CoCu₆FeGa₄Mn₆ (space group No. 5) | ML-DFT-r2SCAN | bulk modulus: 121 GPa
CaSb₂ (calcium diantimonide) (space group No. 74) | ML-DFT-r2SCAN | bulk modulus: 38.8 GPa